According to ML-r2SCAN meta-GGA, the (112̄) facet of monoclinic Co₄P₃Si (P2₁/m, No. 11) has a r²SCAN ΔE_ads(F) of -1.08 eV.
According to ML-r2SCAN+rVV10, tetragonal Ga₂GeSe (I4̄2d, No. 122) has an average linear thermal expansion coefficient at 300 K of 8.4 ×10⁻⁶ K⁻¹.
At the ML-r2SCAN with hybrid band edges level, a-TiZrO₄ deposited on SiGe (remark: a learned potential made the glass; this method failed a lab check) shows a band offset CBM(TiZrO₄) − CBM(SiGe) of 0.82 eV.
At the ML-r2SCAN meta-GGA level, Sc8Nb5Al4Fe (P63mc) shows an intraband plasma frequency of 1.65 eV.
At the ML-r2SCAN with HSE06 band edges level, a Hᵢ center in orthorhombic indium titanate (Pnma, No. 62) (growth conditions giving the lowest defect formation energy) (remark: further charges may be stable) shows a midgap formation energy of -0.25 eV.
According to ML-HSE06 hybrid DFT, a Fe_Ca center in orthorhombic calcium zirconium sulfide (Pnma, No. 62) (remark: further charges may be stable) has a (+1/0) defect level above the top of the valence band of 0.65 eV.
At the ML-GW (G0W0@r2SCAN) level, rhombohedral Ca₃IrO₆ (R3̄, No. 148) shows a predicted band gap Eg of 2.19 eV.
At the ML-r2SCAN meta-GGA level, orthorhombic CuInNi₅Pt₅ (Pmmm, No. 47) shows a formation energy from the elements of -0.16 eV atom⁻¹.
According to ML-r2SCAN meta-GGA, monoclinic O₄SbY (C2/c, No. 15) has a static dielectric constant κ of 14.5.
At the ML-r2SCAN meta-GGA level, hexagonal CuGeNd (P6₃/mmc, No. 194) shows an electron-phonon resistivity at 300 K of 49 μΩ cm.
According to ML-HSE06 hybrid DFT, Ga on Mg's site in Mg2HgS3 (Fdd2) (remark: further charges may be stable) has a (+1/0) defect level above the top of the valence band of 2.71 eV.
According to ML-r2SCAN meta-GGA, rhombohedral AgO₂Y (R3m, No. 160) has a predicted band gap Eg of 2.49 eV.
At the ML-r2SCAN with HSE06's shift level, Ge₃₈In₂₆Se₃₆ glass (remark: a learned potential made the glass; this method failed a lab check) shows a predicted Tauc gap energy ET of 0.41 eV.
According to ML-r2SCAN meta-GGA, amorphous Co25Fe58B17 (remark: a learned potential made the glass) has a volumetric mass density of 7.68 g cm⁻³.
According to an ML model of a dielectric-dependent hybrid + spin-orbit coupling, NaNb0.25Sb0.75O3/LaLuO3 on KTaO3(001) (remark: this method failed a lab check) has a band offset VBM(NaNb₀.₂₅Sb₀.₇₅O₃) − VBM(LaLuO₃) of -0.95 eV.
At the ML-r2SCAN meta-GGA level, the (011) facet of orthorhombic zinc oxide (Cmcm, No. 63) shows a surface formation energy of 0.88 J m-2.
According to ML-HSE06 hybrid DFT, the (01-1) surface of C18H14BrNO2 (P-1) (from the bulk band edges) has an E_vac − E_VBM of 5.85 eV.
According to ML-r2SCAN meta-GGA, amorphous SiO2/HfO2 with an oxide layer of 75% Eu and 25% Y (remark: a learned potential made the glass; this method failed a lab check; the HfO2 is largely crystalline) has a change in threshold voltage of -0.404 V.
At the ML-r2SCAN meta-GGA level, the Ga₂AsP (001)/Nb₃Pt interface shows an interface energy E_int of 0.64 J m-2.
According to ML-r2SCAN meta-GGA, ZrNi2Ga on AlGaAs2(001) has an interface energy E_int of 0.45 J m-2.
At the ML-r2SCAN with HSE06 band edges level, an Ac_Te center in hexagonal Ac₃O₉ScTe (P6₃, No. 173) (growth conditions giving the lowest defect formation energy) (remark: further charges may be stable) shows a midgap formation energy of 3.37 eV.
According to ML-r2SCAN meta-GGA, the (010) facet of orthorhombic AlGeSbZn (Pmmm, No. 47) has a surface formation energy of 0.44 J m-2.
According to ML-r2SCAN meta-GGA, monoclinic GaHf₂Ni₆ (C2/m, No. 12) has a formation energy from the elements of -0.45 eV atom⁻¹.
At the ML-r2SCAN+rVV10 level, the (101) facet of tetragonal SbYZr (I4/mmm, No. 139) shows a surface formation energy of 1.61 J m-2.
At the ML-r2SCAN meta-GGA level, the (112) facet of orthorhombic Ho₂Pt (Pnma, No. 62) shows a WF of 3.36 eV.
According to ML-r2SCAN meta-GGA, orthorhombic FeGa₇Rh₄Ta (Cmm2, No. 35) has a formation energy from the elements of -0.46 eV atom⁻¹.
According to ML-r2SCAN+rVV10 with HSE06 band edges, hexagonal AlAs (101̄0) covered by Sb₂Te (0001) (remark: this method failed a lab check) has an n-type Schottky barrier height of 1.26 eV.
According to ML-r2SCAN meta-GGA, a stack with a mixed oxide of holmium (50%) and lutetium (50%) between amorphous SiO₂ and amorphous HfO₂ (remark: a learned potential made the glass; this method failed a lab check; the HfO2 is largely crystalline) has a change in threshold voltage of -0.287 V.
According to ML-r2SCAN meta-GGA, tetragonal FeNi₂Sc₃W₃ (P4̄2m, No. 111) has an intraband plasma frequency of 2.82 eV.
According to ML-HSE06 hybrid DFT, a v_As center in rhombohedral AsCdInS (R3m, No. 160) (remark: further charges may be stable) has a (+1/0) defect level above the top of the valence band of 0.81 eV.
According to ML-r2SCAN meta-GGA, dilute-limit Au incorporation in hexagonal aluminum (P6₃/mmc, No. 194) has an enthalpy of solution from the pure element of -0.35 eV.
According to ML-HSE06 hybrid DFT, 59.8MgO–31.5SiO₂–8.7Al₂O₃ glass (mol%) (remark: a learned potential made the glass) has a predicted bandgap energy with band tails included of 5.12 eV.